# Approximate values from a learned model for real and hypothetical materials

* tetragonal CaIn₂Ga₂Pt (I4/mcm): ML-r2SCAN absorption of a small sphere in water (400 to 700 nm) 12.3 μm²/μm³